Machine-learning estimates for real and hypothetical materials (not first-principles results)

We ran ML-r2SCAN with HSE06's shift on amorphous Sn32Te42Se26 (remark: a learned potential made the glass; this method failed a lab check) and found that its estimated band gap energy by the Tauc method is 0.47 eV. When a-SiBON (37.4 at.% Si, 4.2 at.% B, 13.4 at.% O and 45 at.% N) is calculated with ML-r2SCAN with HSE06's shift (remark: a learned potential made the glass; this method failed a lab check), the estimated band gap energy by the Tauc method is 4.65 eV. When a-AlBaBON (28.8 at.% Al, 14.4 at.% Ba, 4.8 at.% B, 26.5 at.% O and 25.5 at.% N) is calculated with ML-r2SCAN with HSE06's shift (remark: a learned potential made the glass; this method failed a lab check), the estimated band gap energy by the Tauc method is 3.54 eV. When amorphous Hf65Si26Al9 oxide is calculated with ML-r2SCAN with HSE06's shift (remark: a learned potential made the glass; this method failed a lab check), the estimated band gap energy by the Tauc method is 5.75 eV. When amorphous P19Ge73S8 is calculated with ML-r2SCAN with HSE06's shift (remark: a learned potential made the glass; this method failed a lab check), the estimated band gap energy by the Tauc method is 0.44 eV. When amorphous titanium bismuth niobium silicon oxide (Bi/(Ti+Bi+Nb+Si) = 0.21, Nb/(Ti+Bi+Nb+Si) = 0.19, Si/(Ti+Bi+Nb+Si) = 0.05) is calculated with ML-r2SCAN with HSE06's shift (remark: a learned potential made the glass; this method failed a lab check), the estimated band gap energy by the Tauc method is 3.86 eV. When amorphous niobium lanthanum zirconium oxide (La/(Nb+La+Zr) = 0.15, Zr/(Nb+La+Zr) = 0.15) is calculated with ML-r2SCAN with HSE06's shift (remark: a learned potential made the glass; this method failed a lab check), the estimated band gap energy by the Tauc method is 4.30 eV. We ran ML-r2SCAN with HSE06's shift on amorphous Ti59Nb22Hf19 oxide (remark: a learned potential made the glass; this method failed a lab check) and found that its estimated band gap energy by the Tauc method is 4.10 eV. When amorphous silicon zirconium yttrium oxide (Zr/(Si+Zr+Y) = 0.26, Y/(Si+Zr+Y) = 0.23) is calculated with ML-r2SCAN with HSE06's shift (remark: a learned potential made the glass; this method failed a lab check), the estimated band gap energy by the Tauc method is 5.74 eV. We ran ML-r2SCAN with HSE06's shift on a-Sb–Se–S (31 at.% Sb, 10 at.% Se and 59 at.% S) (remark: a learned potential made the glass; this method failed a lab check) and found that its estimated band gap energy by the Tauc method is 1.61 eV. When amorphous Ga50Ni32Si18 oxide is calculated with ML-r2SCAN with HSE06's shift (remark: a learned potential made the glass; this method failed a lab check), the estimated band gap energy by the Tauc method is 3.93 eV. When amorphous tantalum zinc hafnium barium oxide (Zn/(Ta+Zn+Hf+Ba) = 0.09, Hf/(Ta+Zn+Hf+Ba) = 0.08, Ba/(Ta+Zn+Hf+Ba) = 0.05) is calculated with ML-r2SCAN with HSE06's shift (remark: a learned potential made the glass; this method failed a lab check), the estimated band gap energy by the Tauc method is 4.71 eV. We ran ML-r2SCAN with HSE06's shift on amorphous scandium boron silicon oxide (B/(Sc+B+Si) = 0.19, Si/(Sc+B+Si) = 0.13) (remark: a learned potential made the glass; this method failed a lab check) and found that its estimated band gap energy by the Tauc method is 5.73 eV. When amorphous hafnium lanthanum silicon oxide (La/(Hf+La+Si) = 0.36, Si/(Hf+La+Si) = 0.1) is calculated with ML-r2SCAN with HSE06's shift (remark: a learned potential made the glass; this method failed a lab check), the estimated band gap energy by the Tauc method is 5.58 eV. We ran ML-r2SCAN with HSE06's shift on amorphous Si73N20B7 oxide (remark: a learned potential made the glass; this method failed a lab check) and found that its estimated band gap energy by the Tauc method is 5.98 eV. When a-YSiZrON (25.7 at.% Y, 10.4 at.% Si, 5.4 at.% Zr, 35.1 at.% O and 23.4 at.% N) is calculated with ML-r2SCAN with HSE06's shift (remark: a learned potential made the glass; this method failed a lab check), the estimated band gap energy by the Tauc method is 3.68 eV. When a-TiON (36.4 at.% Ti, 45.2 at.% O and 18.4 at.% N) is calculated with ML-r2SCAN with HSE06's shift (remark: a learned potential made the glass; this method failed a lab check), the estimated band gap energy by the Tauc method is 3.10 eV. When amorphous silicon titanium aluminum oxide (Ti/(Si+Ti+Al) = 0.26, Al/(Si+Ti+Al) = 0.21) is calculated with ML-r2SCAN with HSE06's shift (remark: a learned potential made the glass; this method failed a lab check), the estimated band gap energy by the Tauc method is 4.58 eV. When a-Bi-Al-O (cation ratio Bi:Al = 93:7) is calculated with ML-r2SCAN with HSE06's shift (remark: a learned potential made the glass; this method failed a lab check), the estimated band gap energy by the Tauc method is 3.01 eV. We ran ML-r2SCAN with HSE06's shift on amorphous silicon lanthanum hafnium oxide (La/(Si+La+Hf) = 0.31, Hf/(Si+La+Hf) = 0.14) (remark: a learned potential made the glass; this method failed a lab check) and found that its estimated band gap energy by the Tauc method is 6.30 eV. We ran ML-r2SCAN with HSE06's shift on a-Sn–Ge–Te (42 at.% Sn, 12 at.% Ge and 46 at.% Te) (remark: a learned potential made the glass; this method failed a lab check) and found that its estimated band gap energy by the Tauc method is 0.33 eV. When a-Fe–As–Te (34 at.% Fe, 46 at.% As and 20 at.% Te) is calculated with ML-r2SCAN with HSE06's shift (remark: a learned potential made the glass; this method failed a lab check), the estimated band gap energy by the Tauc method is 1.42 eV. We ran ML-r2SCAN with HSE06's shift on amorphous P51Sn49 oxynitride with 37% N (remark: a learned potential made the glass; this method failed a lab check) and found that its estimated band gap energy by the Tauc method is 3.42 eV. When amorphous Ge31Sb33S36 is calculated with ML-r2SCAN with HSE06's shift (remark: a learned potential made the glass; this method failed a lab check), the estimated band gap energy by the Tauc method is 0.50 eV.